Values estimated by a neural network for known or invented materials (not calculations):

Mg3In2S6 (R3); ML-r²SCAN shifted to the HSE06 gap + SOC; refractive index perpendicular to the c axis at 589 nm 2.27
Si9O17 (P3_1); ML-r²SCAN shifted to the HSE06 gap; refractive index perpendicular to the c axis at 589 nm 1.59
CsLiMnTe2 (P3m1); ML-r²SCAN+rVV10 shifted to the HSE06 gap; refractive index perpendicular to the c axis at 589 nm 2.45
BaLa2PdO5 (P4/mbm); ML-r²SCAN shifted to the HSE06 gap; refractive index perpendicular to the c axis at 589 nm 2.20
InMnSbO6 (P312); ML-r²SCAN+U shifted to the HSE06 gap; refractive index perpendicular to the c axis at 589 nm 2.27
RbRa2TiCd2S2O5 (P6_3mc); ML-r²SCAN shifted to the HSE06 gap; refractive index perpendicular to the c axis at 589 nm 2.14
CaTaIrO6 (P-31c); ML-r²SCAN shifted to the HSE06 gap; refractive index perpendicular to the c axis at 589 nm 2.24
Ca4Ce3NpN8 (R-3m); ML-r²SCAN shifted to the HSE06 gap; refractive index perpendicular to the c axis at 589 nm 3.23
NaLaS2 (R-3m); ML-r²SCAN+rVV10 shifted to the HSE06 gap; refractive index perpendicular to the c axis at 589 nm 2.36
Na2MgPbF8 (I-4); ML-r²SCAN shifted to the HSE06 gap; refractive index perpendicular to the c axis at 589 nm 1.52
Sr2Zn2O2TeS (P3m1); ML-r²SCAN shifted to the HSE06 gap; refractive index perpendicular to the c axis at 589 nm 2.37
Ba5As3F (I4/mcm); ML-r²SCAN+rVV10 shifted to the HSE06 gap; refractive index perpendicular to the c axis at 589 nm 3.47
Sr3(TaO4)2 (R-3m); ML-r²SCAN shifted to the HSE06 gap; refractive index perpendicular to the c axis at 589 nm 1.86
CaMg5P4 (P-3m1); ML-r²SCAN shifted to the HSE06 gap + SOC; refractive index perpendicular to the c axis at 589 nm 3.05
CaPbIn2O6 (R3); ML-r²SCAN shifted to the HSE06 gap; refractive index perpendicular to the c axis at 589 nm 2.21
RuS2OF2 (P-4c2); ML-r²SCAN+rVV10 shifted to the HSE06 gap; refractive index perpendicular to the c axis at 589 nm 2.61
YCrF6 (R-3m); ML-r²SCAN+U shifted to the HSE06 gap; refractive index perpendicular to the c axis at 589 nm 1.52
MnAt (P4/nmm); ML-r²SCAN+rVV10 shifted to the HSE06 gap; refractive index perpendicular to the c axis at 589 nm 2.86
LaMgCuP2 (P3m1); ML-r²SCAN shifted to the HSE06 gap; refractive index perpendicular to the c axis at 589 nm 4.54
LiCeOTe (P4/nmm); ML-r²SCAN shifted to the HSE06 gap; refractive index perpendicular to the c axis at 589 nm 2.31
Cs3ScU2O9 (P-3m1); ML-r²SCAN shifted to the HSE06 gap + SOC; refractive index perpendicular to the c axis at 589 nm 2.15
NH4MnCl3 (R3); ML-r²SCAN shifted to the HSE06 gap; refractive index perpendicular to the c axis at 589 nm 1.73
AcCuAsH (P3m1); ML-r²SCAN shifted to the HSE06 gap; refractive index perpendicular to the c axis at 589 nm 4.88
CsLa(SeO4)2 (P-3); ML-r²SCAN shifted to the HSE06 gap; refractive index perpendicular to the c axis at 589 nm 1.62